Estimates for ideal, clean interfaces

| compound | method | ideal work of separation (W_sep) [J m⁻²] |
|---|---|---|
| P4/mmm MnPt(110) on Pnma TiSi(001) | surrogate r²SCAN+rVV10 | 3.32 |